Surrogate-model predictions

compound  method  remark  work of separation [J m-2]
P4/mmm MnPt(001) on P63/mmc MoSe2(0001)  surrogate r2SCAN+rVV10  this method failed a lab check: work of separation  1.22
Pm-3m MgPd(110) on R-3m KSmS2(10-14)  surrogate r2SCAN+rVV10  this method failed a lab check: work of separation  0.87
cubic copper(111) grown on hexagonal molybdenum monocarbide (10-10)  surrogate r2SCAN+rVV10  -  3.68
P63/mmc NiSb(0001) on R-3m RbErO2(0001)  surrogate r2SCAN+rVV10  this method failed a lab check: work of separation  0.48
cubic scandium monosulfide (100) grown on trigonal calcium magnesium nitride (0001)  surrogate r2SCAN+rVV10  this method failed a lab check: work of separation  0.69
titanium dioxide (101) (P4_2/mnm) grown on rhombohedral La4Ti3O12(01-12)  surrogate r2SCAN+rVV10  -  1.49
Sr(001) on ZrO2(111) (baddeleyite structure)  surrogate r2SCAN+rVV10  this method failed a lab check: a work of adhesion's change between two substrates  0.83
cubic LaRh2(111) grown on hexagonal lithium peroxide (0001)  surrogate r2SCAN+rVV10  this method failed a lab check: work of separation  4.17
monoclinic Ni3Sn4(001) grown on cubic YPd3(110)  surrogate r2SCAN+rVV10  -  2.83
P4/nmm InBi(102) on I4/mmm NbPd3(101)  surrogate r2SCAN+rVV10  -  2.75
monoclinic tantalum ditelluride (20-1) grown on rhombohedral yttrium oxyfluoride (0001)  surrogate r2SCAN+rVV10  this method failed a lab check: work of separation  0.35
hexagonal Ta4AlC3(0001) grown on trigonal erbium oxyselenide (0001)  surrogate r2SCAN+rVV10  this method failed a lab check: work of separation  2.07
monoclinic Ir4Si5(001) grown on cubic LuMg(110)  surrogate r2SCAN+rVV10  -  3.34
trigonal magnesium bromide (0001) grown on cubic zinc selenide (100)  surrogate r2SCAN+rVV10  -  0.19
orthorhombic Cu3Al(001) grown on tetragonal titanium diantimonide (101)  surrogate r2SCAN+rVV10  -  1.96
cubic platinum(100) grown on rhombohedral PtCoO2(0001)  surrogate r2SCAN+rVV10  -  5.23